{"formula": "amorphous 55SiO2·45HfO2", "xc": "ML-r2SCAN+rVV10", "remark": "a learned potential made the glass", "Young modulus [GPa]": 85}
{"formula": "amorphous Ge31S33Te36", "xc": "ML-r2SCAN+rVV10", "remark": "a learned potential made the glass", "Young modulus [GPa]": 20.0}